Machine-learning estimates, not calculations

crystal & symmetry & case & functional & remark & result \\
\hline
C & Fd-3m & interstitial Fe atom, q = +2, diamond-cubic & ML-predicted HSE06 & - & hopping barrier for long-range diffusion 2.79 eV \\
4H-SiC & - & In in place of one Si atom beside As substituting for Si & ML-predicted HSE06 & - & binding energy (positive if they attract) (Fermi level at the valence band's top) 0.08 eV \\
tetragonal SrTiO3 & I4/mcm & nearest-neighbour configuration of Fe at a site normally held by Ti and the Cu_i defect & ML-HSE06 & - & binding energy of the +1 complex 0.42 eV \\
zinc-blende GaP & - & Na_i defect as a nearest neighbour of one O atom in place of a host P atom & estimated HSE06 & - & pair binding energy at total charge +2 -0.16 eV \\
germanium & - & Be in place of one Ge atom paired with Mg on the Ge site & ML-estimated HSE06 & - & complex binding energy with E_F at the valence band's top -0.22 eV \\
zircon-type ZrSiO4 & - & complex of a B atom occupying a Si site and interstitial Cu & estimated HSE06 & shallow levels aren't counted & depth of the +2/+1 level below the CBM 5.76 eV \\
monoclinic HfO2 & - & As_Hf-As_Hf pair & ML-HSE06 & shallow levels aren't counted & transition level below conduction band (+2/0) 2.66 eV \\
α-Al2O3 & - & C on the Al site paired with a Mn_i interstitial & surrogate HSE06 & - & pair binding energy for a Fermi level at the valence band's top -0.43 eV \\
HfZrO4 & Pc & single Mn interstitial next to Si substituting for Hf, an ordered alloy & ML-HSE06 & - & fixed-charge binding energy for Si_Hf(0) + Mn_i(+2) → Si_Hf–Mn_i(+2) 1.57 eV \\
quartz-type GeO2 & - & Mn atom at an interstitial site in charge state 0 & ML-HSE06 & - & migration barrier 0.52 eV \\
HfSiO4 & - & mobile interstitial P in the +1 charge state, zircon-type & ML-HSE06 & - & kinetic barrier to long-range diffusion 1.11 eV \\
A-type La2O3 & - & nickel replacing a lanthanum atom paired with zirconium at a lanthanum site & ML-predicted HSE06 & shallow levels aren't counted & energy of the -2/-4 transition above the valence band top 4.98 eV \\